Within ML-r2SCAN+rVV10 with HSE06 band edges, the point defect As_Sr in BaSr2As4 (Fdd2) (in the growth that favours it most) (remark: further charges may be stable) is found to have an energy of defect formation with the Fermi level at the gap centre of 1.60 eV.
BaMn2F6 (I41/acd) was studied in ML-r2SCAN+U, where its ΔHf equals -3.36 eV/atom.